Task: estimate the ML-r²SCAN+rVV10 result for a (100) slab of bismuth rhodium sulfide BiRhS (P2$_{1}$3, cubic).
Answer: IP 4.71 eV

Q: What does ML-r2SCAN meta-GGA give for neutral V$_\text{Mn}$ in Mn$_{11}$Ir$_{21}$ intermetallic (P4/mmm, tetragonal) (Mn-rich)?
A: The E$_{form}$ is 2.61 eV.

Task: estimate the ML-HSE06 hybrid DFT result for amorphous Si$_{0.72}$Mg$_{0.28}$O$_{1.32}$N$_{0.27}$ (remark: a learned potential made the glass).
Answer: estimated band gap including tail states 4.64 eV

Q: What does ML-r²SCAN+rVV10 give for Ti$_{3}$PdZn$_{2}$ intermetallic (P4/mmm, tetragonal)?
A: The bulk elastic modulus is 137 GPa.

Task: estimate the ML-r2SCAN meta-GGA result for a (0001) slab of LiMgAl intermetallic (P3m1, trigonal).
Answer: specific surface energy 0.65 J/m2

Q: What does ML-r²SCAN+rVV10 with HSE06 band edges give for P42/mnm MnF2(110) on F-43m AlP(110)?
A: The barrier height for holes going from MnF$_{2}$ to AlP is -1.53 eV.

Q: What does ML-r2SCAN meta-GGA give for the cadmium iridium selenide CdIr$_{2}$Se$_{4}$ (Fd$\bar{3}$m, cubic)?
A: The formation enthalpy is -0.48 eV/atom.

Task: estimate the ML-r²SCAN+rVV10 result for 2L-MoCu$_{2}$S$_{4}$ (remark: this method failed a lab check).
Answer: W$_{sep}$ 0.282 J/m2

Q: What does ML-r2SCAN meta-GGA give for neutral V$_\text{O}$ in RbBa$_{7}$Sc$_{4}$Nb$_{4}$O$_{24}$ (P$\bar{4}$m2, tetragonal) (O-rich)?
A: The E$_{form}$ is 0.13 eV.

Q: What does ML-r2SCAN meta-GGA give for Zn/Pt site exchange in VPt$_{6}$Zn intermetallic (P4/mmm, tetragonal) (charge: 0)?
A: The site-exchange energy for two neighboring atoms is 0.63 eV.

Task: estimate the ML-r2SCAN meta-GGA result for amorphous SiO$_{2}$–SrO (73 mol% SiO$_{2}$, 27 mol% SrO) (remark: a learned potential made the glass).
Answer: DC dielectric constant 6.61

Task: estimate the ML-r²SCAN+rVV10 result for YMoSe3 (Pnma).
Answer: effective mass of electrons 0.78 m₀